Surrogate-model predictions

estimated r²SCAN+rVV10 gives Na (110) on top of rock salt-type MgO (110) (remark: this method failed a lab check: a work of adhesion's change between two substrates) a work of separation of 1.1 J/m².

estimated r²SCAN+rVV10 gives a FeNi3 (111) (Pm-3m)/TiGa3 (101) (I4/mmm) junction a work of separation of 3.6 J/m².

estimated r²SCAN+rVV10 gives a Zr3Al3C5 (0001) (P63/mmc)/TiRu (111) (Pm-3m) junction a work of separation of 3.5 J/m².

estimated r²SCAN+rVV10 predicts that Pbcn FeAl3Si2(001) on Fd-3m HfW2(100) has a work of separation of 4.8 J/m².

estimated r²SCAN+rVV10 predicts that Immm Nb3B4(001) on P63/mmc PtSb(10-10) has a work of separation of 3 J/m².

estimated r²SCAN+rVV10 gives a BaMoO3 (111) (Pm-3m)/Ti3AlC (100) (Pm-3m) junction a work of separation of 2.6 J/m².

estimated r²SCAN+rVV10 predicts that a Pd4Se (001) (P-421c)/PrPt2 (100) (Fd-3m) junction has a work of separation of 3.9 J/m².

estimated r²SCAN+rVV10 predicts that Im-3m W(110) on Cmcm CaAg(001) has a work of separation of 2.4 J/m².

estimated r²SCAN+rVV10 gives Cmcm Pd3Te2(110) on I4/mmm In(110) a work of separation of 1.7 J/m².

estimated r²SCAN+rVV10 gives an Ir (110) (Fm-3m)/LaCuO3 (10-14) (R-3c) junction a work of separation of 3.2 J/m².

estimated r²SCAN+rVV10 predicts that a CdS (110) (F-43m)/PtAs2 (110) (Pa-3) junction has a work of separation of 1.1 J/m².

estimated r²SCAN+rVV10 gives Pm-3m HoRh(111) on I4/m Nb4N5(100) a work of separation of 3.1 J/m².

estimated r²SCAN+rVV10 gives a BaTiO3 (010) (Amm2)/AgBr (100) (Fm-3m) junction a work of separation of 0.6 J/m².

estimated r²SCAN+rVV10 predicts that a HfO2 (101) (P42/nmc)/CdSe (10-10) (P63mc) junction has a work of separation of 0.5 J/m².

estimated r²SCAN+rVV10 gives Fm-3m K2PdCl6(111) on I-42d MgGeP2(100) a work of separation of 0.8 J/m².

estimated r²SCAN+rVV10 predicts that an Al (110) (Fm-3m)/TiH2 (101) (I4/mmm) junction has a work of separation of 1.6 J/m².

estimated r²SCAN+rVV10 gives a Ta5N6 (0001) (P63/mcm)/Cd (0001) (P63/mmc) junction a work of separation of 1.9 J/m².

estimated r²SCAN+rVV10 predicts that a Ti9Se2 (100) (Pbam)/MoB (001) (I41/amd) junction has a work of separation of 4.5 J/m².

estimated r²SCAN+rVV10 predicts that Pm-3m Ti3InN(100) on R-3m Sr2NI(0001) (remark: this method failed a lab check: work of separation) has a work of separation of 0.3 J/m².

estimated r²SCAN+rVV10 gives P-6m2 NbN(10-10) on P63/mmc PtSb(10-11) a work of separation of 1.2 J/m².

estimated r²SCAN+rVV10 gives a Mo2C (111) (Pbcn)/Zr (10-11) (P63/mmc) junction a work of separation of 4.5 J/m².

estimated r²SCAN+rVV10 predicts that an YH2 (111) (Fm-3m)/Cr5B3 (112) (I4/mcm) junction has a work of separation of 2.7 J/m².

estimated r²SCAN+rVV10 predicts that a Zr5Al3C (0001) (P63/mcm)/Pd (110) (Fm-3m) junction has a work of separation of 4.9 J/m².

estimated r²SCAN+rVV10 gives a Nb3Sn (100) (Pm-3n)/NiSi3P4 (100) (I-42m) junction (remark: this method failed a lab check: work of separation) a work of separation of 3.4 J/m².

estimated r²SCAN+rVV10 gives an ErMg (100) (Pm-3m)/Ge2ON2 (110) (Cmc21) junction (remark: this method failed a lab check: work of separation) a work of separation of 3.8 J/m².

estimated r²SCAN+rVV10 predicts that a CaWO4 (101) (I41/a)/AlTaO4 (010) (Pbcn) junction has a work of separation of 1.1 J/m².

estimated r²SCAN+rVV10 gives a Zr9S2 (001) (I41/amd)/WB (001) (I41/amd) junction a work of separation of 4.1 J/m².

estimated r²SCAN+rVV10 predicts that Fm-3m Pt(111) on Pmc21 AlInN2(010) [wurtzite (10-10)] (remark: this method failed a lab check: work of separation) has a work of separation of 2.7 J/m².

estimated r²SCAN+rVV10 gives a TaP (001) (I41md)/Cd (10-11) (P63/mmc) junction a work of separation of 2.8 J/m².

estimated r²SCAN+rVV10 predicts that a ZrB2 (0001) (P6/mmm)/TmAu (111) (Pm-3m) junction has a work of separation of 3.5 J/m².

estimated r²SCAN+rVV10 predicts that R-3 BiI3(01-12) on I41/a BaMoO4(112) has a work of separation of 0.4 J/m².

estimated r²SCAN+rVV10 predicts that an YPd3 (100) (Pm-3m)/TaGe2 (10-10) (P6222) junction has a work of separation of 3.3 J/m².